- Sr3P2S8 (space group R-3m): ML-r2SCAN+rVV10 mean electron effective mass 0.53 m_e
- Cs2UO2Br4 (space group P21/c): ML-r2SCAN+rVV10 shear modulus 6.8 GPa
- Ta2B on Si(001), with segregated Ti: ML-r²SCAN interface energy 0.97 J/m²
- Ti2Nb5Ga3Al20 (space group Cmmm): ML-r²SCAN bulk modulus 128 GPa
- non-crystalline Si0.4B0.32Ge0.28Ox: ML-r²SCAN (remark: a learned potential made the glass) static dielectric constant 4.19
- Yb2SiC (space group P63/mmc), neutral vacant carbon site, C-rich limit: ML-r²SCAN formation energy 0.94 eV
- Co(0001) on Nb-ended NbB2(0001) (aluminium diboride structure): ML-r2SCAN+rVV10 (remark: this method failed a lab check) work of separation 5.20 J/m²
- NaMgBeF5 (space group C2/c): ML-HSE estimated band gap 9.58 eV
- Mg8CdIn7Ag7S23 (space group C2), (110) surface: ML-r2SCAN+rVV10 ionization energy 6.06 eV
- NiSi2 (110)/1L-SnO: ML-r2SCAN+rVV10 with HSE06 band edges (remark: this method failed a lab check) electron barrier 1.51 eV
- In0.4375Ga0.5625As0.6875P0.3125–AlSb0.25As0.75 heterointerface, (110) orientation, at the in-plane lattice constant of ZnSe: ML-HSE06 + spin-orbit coupling (remark: this method failed a lab check) hole barrier from the first layer into the second 0.05 eV
- GaAs–In0.8125Al0.125Ga0.0625P heterointerface, (110) orientation, at the in-plane lattice constant of Ge: ML-HSE06 + spin-orbit coupling (remark: this method failed a lab check) hole barrier from the first layer into the second 0.37 eV